Predictions of a model fitted to DFT for materials that may not exist (not simulated directly).

## film of TiCu on indium arsenide (001)
ML-r2SCAN with HSE06 band edges results
remark: this method failed a lab check
φBn: -0.46 eV

## film of PdSn on 4H-SiC(0001)
ML-r2SCAN with HSE06 band edges results
remark: this method failed a lab check
φBn: 1.51 eV

## film of AuCu on c-BN(110)
ML-r2SCAN with HSE06 band edges results
remark: this method failed a lab check
φBn: 2.52 eV

## film of IrGa on beryllium telluride (110)
ML-r2SCAN with HSE06 band edges results
remark: this method failed a lab check
φBn: 1.76 eV

## film of YGa₂ on aluminum arsenide (001)
ML-r2SCAN with HSE06 band edges results
remark: this method failed a lab check
φBn: 0.58 eV

## Ti2Ga on SiGe(001)
ML-r2SCAN with HSE06 band edges results
remark: this method failed a lab check
φBn: 0.51 eV

## NbPt2 on c-BN(110)
ML-r2SCAN with HSE06 band edges results
remark: this method failed a lab check
φBn: 3.14 eV

## film of Sc₅Si₃ on InGaP₂(001)
ML-r2SCAN with HSE06 band edges results
remark: this method failed a lab check
φBn: 0.64 eV

## IrGe on 4H-SiC(0001)
ML-r2SCAN with HSE06 band edges results
remark: this method failed a lab check
φBn: 1.77 eV

## HfGa3 on AlGaN2(10-10)
ML-r2SCAN with HSE06 band edges results
remark: this method failed a lab check
φBn: 1.32 eV

## WN on SiGe(110)
ML-r2SCAN with HSE06 band edges results
remark: this method failed a lab check
φBn: 0.55 eV

## film of AuIn₂ on zinc sulfide (110)
ML-r2SCAN with HSE06 band edges results
remark: this method failed a lab check
φBn: 1.54 eV